Machine-learning estimates for possibly hypothetical materials.

With ML-r²SCAN, we obtain for neutral Vac(N) in triclinic Ba2PN3 (P-1, #2) (N-rich) a defect formation enthalpy ΔH_f of 2.7 eV.

Calculations on a neutral Si vacancy in BaYSi4N7 (P63mc) (Si-rich) with ML-r²SCAN yield a defect formation enthalpy ΔH_f of 8.5 eV.

With ML-r²SCAN, we obtain for neutral Vac(Hg) in tetragonal Ag2HgGeS4 (I-42m, #121) (Hg-rich) a defect formation enthalpy ΔH_f of 1.7 eV.

Calculations on neutral Vac(Er) in tetragonal ErPt6Ga (P4/mmm, #123) (Er-rich) with ML-r²SCAN yield a defect formation enthalpy ΔH_f of 5.6 eV.